Properties predicted by machine learning (not simulated directly):

Ba5Cd2Tl11 in Amm2 / ML-r²SCAN / lowest Drude plasma frequency 1.89 eV
C6H18Cl4N2Pu in P-1 / ML-r2SCAN+rVV10 / atomic volume 10.8 Å³/atom
Y2AlZn16 in R3m / ML-r²SCAN / elastic modulus c33 193 GPa
MnAlSi in I4mm, In replacing Si / ML-r2SCAN with HSE06 band edges (remark: further charges may be stable) / (0/-1) thermodynamic transition level below the conduction band edge 1.77 eV